Q: What does ML-r²SCAN+rVV10 with HSE06 band edges give for P6222 NbGe2(0001) on Pmc21 InGaN2(100) [wurtzite (11-20)] (remark: this method failed a lab check)?
A: The electron barrier is -0.1 eV.

Task: estimate the ML-HSE06 on a learned potential's paths result for Al vacancy (V_Al) diffusion in monoclinic ordered Al₀.₈₇₅In₀.₁₂₅N (Cm) (ion charge: 3, path: the easiest).
Answer: migration barrier 2.3 eV

Q: What does an ML model of a dielectric-dependent hybrid+SOC give for the BaHfₓTi₁₋ₓO₃ (x = 0.75)/YScO₃ heterojunction grown on LaScO₃(001) (remark: this method failed a lab check)?
A: The hole barrier from the first layer into the second is -0.2 eV.

Q: What does ML-DFT (r2SCAN) give for a (0001)-oriented surface of trigonal Sc₂CdS₄ (P3̄1m)?
A: The ionization potential is 6.2 eV.

Task: estimate the ML-DFT (r2SCAN) result for Pt₃Te₄/4H-SiC(0001̄).
Answer: interface energy 0.7 J/m²

Q: What does ML-DFT (r2SCAN) give for a (101̄2)-oriented surface of hexagonal BiCsO₃ (P6₃/mmc)?
A: The ionization potential is 5.6 eV.

Q: What does ML-DFT (r2SCAN) give for amorphous Al77Ga23 oxide (remark: a learned potential made the glass)?
A: The static dielectric constant is 9.

Task: estimate the ML-r²SCAN+rVV10 with HSE06 band edges result for the body-centered cubic Li(100)/SiO₂(110) (I4̄2d) interface (remark: this method failed a lab check).
Answer: electron barrier 1.5 eV